Surrogate-model predictions

At the ML-estimated r2SCAN+rVV10 level, Fm-3m Co(110) on Fm-3m SrF2(110) (remark: this method failed a lab check: work of separation) shows a work of separation W_sep of 0.54 J m-2.
At the ML-estimated r2SCAN+rVV10 level, a hexagonal BaAg₅(0001)/α-BiNbO₄(100) stack (remark: this method failed a lab check: work of separation) shows a work of separation W_sep of 1.29 J m-2.
According to ML-estimated r2SCAN+rVV10, Ca(001) on a Co-terminated CoSi(111) substrate (remark: this method has passed no lab check, and failed one on pairs that react) has a work of separation W_sep of 2.39 J m-2.
At the ML-estimated r2SCAN+rVV10 level, an orthorhombic PdSi(111)/rock-salt LuN(100) stack (remark: this method failed a lab check: work of separation) shows a work of separation W_sep of 1.54 J m-2.
At the ML-estimated r2SCAN+rVV10 level, a hexagonal Nb₄AlC₃(0001)/hexagonal LaGa₂(0001) stack shows a work of separation W_sep of 3.55 J m-2.
At the ML-estimated r2SCAN+rVV10 level, Im-3m Cs(110) on Pnma Ca2Ge(100) (remark: this method failed a lab check: work of separation) shows a work of separation W_sep of 0.34 J m-2.
According to ML-estimated r2SCAN+rVV10, Pm-3m TaIr3(100) on I4/mmm TiAl3(101) has a work of separation W_sep of 5.01 J m-2.
At the ML-estimated r2SCAN+rVV10 level, Li(110) on a Zr-terminated ZrB₂(0001) substrate (remark: this method has passed no lab check, and failed one on pairs that react) shows a work of separation W_sep of 2.12 J m-2.
At the ML-estimated r2SCAN+rVV10 level, Cmcm NiB(111) on Pm-3m PrMg(100) shows a work of separation W_sep of 2.9 J m-2.
According to ML-estimated r2SCAN+rVV10, a cubic ScSe(100)/orthorhombic GeS(001) stack (remark: this method failed a lab check: work of separation) has a work of separation W_sep of 0.51 J m-2.
According to ML-estimated r2SCAN+rVV10, a D03 LaMg₃(111)/hexagonal Ti(101̄0) stack has a work of separation W_sep of 2.76 J m-2.
According to ML-estimated r2SCAN+rVV10, P63/mcm Y5Ge3(10-10) on P21/m Pt6Si5(001) has a work of separation W_sep of 3.27 J m-2.
At the ML-estimated r2SCAN+rVV10 level, a cubic Li₃Sb(111)/monoclinic Ga₄GeO₈(201̄) stack shows a work of separation W_sep of 1.05 J m-2.
At the ML-estimated r2SCAN+rVV10 level, a cubic SrMg(111)/CsCl-type HoHg(111) stack shows a work of separation W_sep of 1.86 J m-2.
At the ML-estimated r2SCAN+rVV10 level, an orthorhombic Co₂Si(101)/rhombohedral SbI₃(011̄2) stack (remark: this method failed a lab check: work of separation) shows a work of separation W_sep of 1.59 J m-2.
According to ML-estimated r2SCAN+rVV10, Sr(111) on Sr-ended SrVO3(001) (cubic perovskite structure) (remark: this method has passed no lab check, and failed one on pairs that react) has a work of separation W_sep of 0.84 J m-2.